# Neural-network predictions for possibly hypothetical materials (not simulated directly)

compound & method & remark & predicted Tauc gap [eV] \\
\hline
a-Si0.62Sc0.27Ca0.11O1.76 & ML-r2SCAN with HSE06's shift & a learned potential made the glass; this method failed a lab check & 6.2 \\
a-Mo0.26As0.08Te0.23Se0.43 & ML-r2SCAN with HSE06's shift & a learned potential made the glass; this method failed a lab check & 1.4 \\
amorphous hafnium aluminum yttrium oxynitride (Al/(Hf+Al+Y) = 0.24, Y/(Hf+Al+Y) = 0.21, N/(N+O) = 0.17) & ML-r2SCAN with HSE06's shift & a learned potential made the glass; this method failed a lab check & 4.2 \\
a-Te0.85Pb0.15O1.85 & ML-r2SCAN with HSE06's shift & a learned potential made the glass; this method failed a lab check & 3.6 \\
amorphous Fe71Zr29 oxide & ML-r2SCAN with HSE06's shift & a learned potential made the glass; this method failed a lab check & 4.0 \\
amorphous Al69B22Ca9 oxide & ML-r2SCAN with HSE06's shift & a learned potential made the glass; this method failed a lab check & 6.0 \\
amorphous Al71Se29 oxide & ML-r2SCAN with HSE06's shift & a learned potential made the glass; this method failed a lab check & 4.7 \\
a-In0.5Si0.29Ge0.21O1.75 & ML-r2SCAN with HSE06's shift & a learned potential made the glass; this method failed a lab check & 3.3 \\
a-Al0.08S0.92 & ML-r2SCAN with HSE06's shift & a learned potential made the glass; this method failed a lab check & 2.4 \\
amorphous silicon aluminum yttrium oxynitride (Al/(Si+Al+Y) = 0.3, Y/(Si+Al+Y) = 0.13, N/(N+O) = 0.16) & ML-r2SCAN with HSE06's shift & a learned potential made the glass; this method failed a lab check & 5.6 \\
a-Pb0.95Ba0.05O & ML-r2SCAN with HSE06's shift & a learned potential made the glass; this method failed a lab check & 2.6 \\
amorphous lanthanum hafnium oxynitride (Hf/(La+Hf) = 0.44, N/(N+O) = 0.45) & ML-r2SCAN with HSE06's shift & a learned potential made the glass; this method failed a lab check & 3.1 \\
a-Hf0.54Ti0.31Si0.11Ta0.04O2.02 & ML-r2SCAN with HSE06's shift & a learned potential made the glass; this method failed a lab check & 4.3 \\
a-Hf0.49Sr0.4Ta0.11O1.66 & ML-r2SCAN with HSE06's shift & a learned potential made the glass; this method failed a lab check & 5.3 \\
a-Sr0.67Zr0.29B0.04O1.31 & ML-r2SCAN with HSE06's shift & a learned potential made the glass; this method failed a lab check & 4.8 \\
amorphous Si81Al19 oxynitride with 44% N & ML-r2SCAN with HSE06's shift & a learned potential made the glass; this method failed a lab check & 5.3 \\
amorphous As52Te45Se3 & ML-r2SCAN with HSE06's shift & a learned potential made the glass; this method failed a lab check & 0.7 \\
a-Si0.12P0.11Se0.77 & ML-r2SCAN with HSE06's shift & a learned potential made the glass; this method failed a lab check & 1.7 \\
a-Sn0.52Ti0.39Zn0.09O1.91 & ML-r2SCAN with HSE06's shift & a learned potential made the glass; this method failed a lab check & 3.6 \\
a-Ge0.45Si0.06Se0.49 & ML-r2SCAN with HSE06's shift & a learned potential made the glass; this method failed a lab check & 0.9 \\
amorphous Zr7Te93 & ML-r2SCAN with HSE06's shift & a learned potential made the glass; this method failed a lab check & 0.6 \\
a-Ga0.35Ge0.25Te0.16Se0.24 & ML-r2SCAN with HSE06's shift & a learned potential made the glass; this method failed a lab check & 0.9 \\
a-Si0.61Y0.23Al0.09La0.07O1.8 & ML-r2SCAN with HSE06's shift & a learned potential made the glass; this method failed a lab check & 6.6 \\
a-Ge0.33Sb0.17Te0.16Se0.34 & ML-r2SCAN with HSE06's shift & a learned potential made the glass; this method failed a lab check & 0.7 \\